Estimates for ideal, clean interfaces

compound & method & remark & separation work [J/m^2] \\
\hline
Pnma MoO3(100) on P4/nmm LaOF(100) & ML-r²SCAN+rVV10 & - & 0.47 \\
Nb6C5(021)/Rh(100) junction & ML-r²SCAN+rVV10 & - & 4.2 \\
Pm-3m ScPd3(110) on R-3c LaAlO3(10-14) & ML-r²SCAN+rVV10 & this method failed a lab check: work of separation & 1.92 \\
Ta2Te3(20-1)/hexagonal YSi2(11-20) junction & ML-r²SCAN+rVV10 & - & 0.53 \\
NbIr(100)/Zr5Ge3(10-10) junction & ML-r²SCAN+rVV10 & - & 4.88 \\
Na(110)/ZrTe(10-11) junction & ML-r²SCAN+rVV10 & - & 0.82 \\
Ho(0001)/Ru4Si3(001) junction & ML-r²SCAN+rVV10 & - & 4 \\
Bi2Se3(0001)/hexagonal CdS(0001)A junction & ML-r²SCAN+rVV10 & - & 0.35 \\